Estimates, from a fitted model

# ML-estimated incompressibility [GPa]; ML-estimated enthalpy of formation [eV/atom]; ML-estimated atomic volume [Å³]
Ge2Li2Mn2O8Sr 89, -2.3, 12.5
Zn3Sn0.995Bi0.796Te0.01Cl0.199 52, -0.05, 23
Os4Au 332, 0.19, 14.6
Mn0.8624Mg0.0176Ni2.01Sb 126, -0.28, 13.8
CuGeS3 34.0, -0.41, 21
YCo4As12 122, -0.39, 16.9
Ga2AsS4 22.9, -0.68, 23
La2Ni 38.3, -0.22, 28
Ca2Cd2O5 111, -2.1, 13.7
Ba0.9Sr0.1ZnAsH 46.4, -0.75, 21
Fe3(VS4)2 49.7, -0.75, 18.1
FeCoS (space group Fm-3m) 135, -0.37, 12.8
CaAu0.1Mg1.9 33.1, -0.16, 28
CrSiS3 40.4, -0.9, 19.2
MgCd3S4 60, -1.0, 24
B6S 180, -0.42, 8.8